Estimates for ideal, clean interfaces

* film of SrNbO3 (101) on SrO (100): ML-predicted r²SCAN+rVV10 (remark: this method failed a lab check: work of separation) work of separation 1.44 J m⁻²
* film of OsAs2 (010) on Rb2PtC2 (11-20): ML-predicted r²SCAN+rVV10 work of separation 0.88 J m⁻²
* film of Cu3Au (111) on NaI (110): ML-predicted r²SCAN+rVV10 (remark: this method failed a lab check: work of separation) work of separation 0.56 J m⁻²
* Fm-3m Al(110) on P6/mmm CoSn(10-10): ML-predicted r²SCAN+rVV10 work of separation 2.61 J m⁻²
* film of ThIr5 (10-10) on Au (100): ML-predicted r²SCAN+rVV10 work of separation 3.21 J m⁻²
* film of PdGe (011) on WN (10-10): ML-predicted r²SCAN+rVV10 work of separation 1.13 J m⁻²
* film of Ir (111) on Ta2GaC (0001): ML-predicted r²SCAN+rVV10 work of separation 6.49 J m⁻²
* Pm-3m LuMg(110) on Fm-3m NbN(100): ML-predicted r²SCAN+rVV10 work of separation 2.91 J m⁻²
* film of YZn (110) on Dy (10-11): ML-predicted r²SCAN+rVV10 work of separation 2.07 J m⁻²
* film of Ti2O (01-11) on KN3 (112): ML-predicted r²SCAN+rVV10 (remark: this method failed a lab check: work of separation) work of separation 0.78 J m⁻²
* film of TbHg (111) on Ta2Si (112): ML-predicted r²SCAN+rVV10 work of separation 3.37 J m⁻²
* film of WSi2 (001) on ZnSe (110): ML-predicted r²SCAN+rVV10 (remark: this method failed a lab check: work of separation) work of separation 0.95 J m⁻²
* I4/mcm Zr2Si(001) on Fd-3m TiW(100) [bcc (100)]: ML-predicted r²SCAN+rVV10 work of separation 4.61 J m⁻²
* film of hexagonal CdS (10-10) on CuNbO3 (110): ML-predicted r²SCAN+rVV10 work of separation 0.67 J m⁻²
* film of BiCuS2 (001) on AgScSe2 (10-12): ML-predicted r²SCAN+rVV10 work of separation 0.52 J m⁻²
* Li2O (110) (antifluorite type) covered by TiAl (101): ML-predicted r²SCAN+rVV10 (remark: this method failed a lab check: a work of adhesion's change between two substrates) work of separation 1.39 J m⁻²